Machine-learning estimates for real and hypothetical materials (not calculations).

- Li6Zn9N8 [Imm2], Si on N's site: ML-hybrid DFT (HSE06) (remark: further charges may be stable) acceptor level (0/−) above E_v 1.08 eV
- As2O3 (arsenic(III) oxide) [Fdd2, No. 43], O-site Cl: ML-DD-RSH-CAM (remark: further charges may be stable) acceptor level (0/−) above E_v 4.06 eV
- Nb3SBr3Cl4 [P3m1], interstitial Cl: ML-r2SCAN+rVV10 with HSE06 band edges (remark: further charges may be stable) acceptor level (0/−) above E_v 1.13 eV
- NaInSnP2 [R3m, No. 160], P-site C: ML-DD-RSH-CAM (remark: further charges may be stable) acceptor level (0/−) above E_v 0.04 eV
- Pb3Y2Sn3S12 [Pmc2_1, No. 26], antisite Y on the S sublattice: ML-r2SCAN with HSE06 band edges (remark: further charges may be stable) acceptor level (0/−) above E_v 1.28 eV
- AlN (aluminum nitride) [F-43m, No. 216], antisite N on the Al sublattice: ML-hybrid DFT (HSE06) (remark: further charges may be stable) acceptor level (0/−) above E_v 3.01 eV
- Au2ZnSiS4 [Pc, No. 7], S vacancy: ML-DD-RSH-CAM (remark: further charges may be stable) acceptor level (0/−) above E_v 2.13 eV
- Sc4C3 [I-43d, No. 220], C-site Al: ML-DD-RSH-CAM (remark: further charges may be stable) acceptor level (0/−) above E_v 0.15 eV
- SiP2 (silicon diphosphide) [Pbam, No. 55], P-site Ge: ML-DD-RSH-CAM (remark: further charges may be stable) acceptor level (0/−) above E_v 0.95 eV
- Ba2B4Se13 [P2_1/c, No. 14], Se-site P: ML-hybrid DFT (HSE06) (remark: further charges may be stable) acceptor level (0/−) above E_v 0.80 eV
- MgZn2S3 [Fdd2, No. 43], Mg vacancy: ML-r2SCAN with HSE06 band edges (remark: further charges may be stable) acceptor level (0/−) above E_v 1.19 eV
- YAgSnS3 [Pnma, No. 62], Sn-site Li: ML-hybrid DFT (HSE06) (remark: further charges may be stable) acceptor level (0/−) above E_v 0.05 eV
- Fe4TeAs4S3 [P2_1, No. 4], As vacancy: ML-r2SCAN with HSE06 band edges (remark: further charges may be stable) acceptor level (0/−) above E_v 0.83 eV
- SrB2O4 (strontium metaborate) [Pbcn, No. 60], O-site C: ML-hybrid DFT (HSE06) (remark: further charges may be stable) acceptor level (0/−) above E_v 3.76 eV
- AgCd2AlS4 [C2/c], Li on Cd's site: ML-r2SCAN with HSE06 band edges (remark: further charges may be stable) acceptor level (0/−) above E_v 0.43 eV
- Sr3In2P4 [C2/c, No. 15], interstitial P: ML-r2SCAN+rVV10 with HSE06 band edges (remark: further charges may be stable) acceptor level (0/−) above E_v 0.72 eV
- AsTe2 [P1], N on Te's site: ML-hybrid DFT (HSE06) (remark: further charges may be stable) acceptor level (0/−) above E_v 0.07 eV
- ordered Cd0.25Zn0.75Te [P-43m, No. 215], Cd vacancy: ML-hybrid DFT (HSE06) (remark: further charges may be stable) acceptor level (0/−) above E_v 0.31 eV
- Ni3SnO5 [Pm, No. 6], interstitial Sn: ML-r2SCAN with HSE06 band edges (remark: further charges may be stable) acceptor level (0/−) above E_v 2.45 eV
- BaCuSeF [P4/nmm], P on F's site: ML-hybrid DFT (HSE06) (remark: further charges may be stable) acceptor level (0/−) above E_v 0.80 eV
- MgHgCd2Se4 [I-42m, No. 121], Hg-site Ni: ML-hybrid DFT (HSE06) (remark: further charges may be stable) acceptor level (0/−) above E_v 1.66 eV
- Cd2GeSnP4 [I-4, No. 82], Cd-site Mn: ML-hybrid DFT (HSE06) (remark: further charges may be stable) acceptor level (0/−) above E_v 1.56 eV
- triclinic CaSi2O5, O-site F: ML-r2SCAN with HSE06 band edges (remark: further charges may be stable) acceptor level (0/−) above E_v 5.50 eV
- NaZnP [P4/nmm, No. 129], Zn-site Mn: ML-hybrid DFT (HSE06) (remark: further charges may be stable) acceptor level (0/−) above E_v 1.46 eV
- CdSnSbP [Cc, No. 9], Sn-site Co: ML-r2SCAN+rVV10 with HSE06 band edges (remark: further charges may be stable) acceptor level (0/−) above E_v 0.23 eV
- Ag2CdSiTeSe3 [Cm], N on Se's site: ML-r2SCAN with HSE06 band edges (remark: further charges may be stable) acceptor level (0/−) above E_v 0.08 eV
- RbMgF3 (rubidium magnesium fluoride) [P6_3/mmc, No. 194], F-site S: ML-r2SCAN with HSE06 band edges (remark: further charges may be stable) acceptor level (0/−) above E_v 5.26 eV
- Ba3BSe4Br [I4/mcm, No. 140], Ba-site Mg: ML-r2SCAN+rVV10 with HSE06 band edges (remark: further charges may be stable) acceptor level (0/−) above E_v 2.84 eV
- Ba(OH)I (barium hydroxide iodide) [Pnma, No. 62], O-site C: ML-r2SCAN+rVV10 with HSE06 band edges (remark: further charges may be stable) acceptor level (0/−) above E_v 3.75 eV
- WS2 (tungsten disulfide) [P6_3/mmc, No. 194], W-site Nb: ML-hybrid DFT (HSE06) (remark: further charges may be stable) acceptor level (0/−) above E_v 0.10 eV
- Ni2Sc2O7 [Fd-3m, No. 227], O-site F: ML-r2SCAN with HSE06 band edges (remark: further charges may be stable) acceptor level (0/−) above E_v 1.84 eV
- RuGe [P2_13, No. 198], Ge-site Ga: ML-hybrid DFT (HSE06) (remark: further charges may be stable) acceptor level (0/−) above E_v 0.01 eV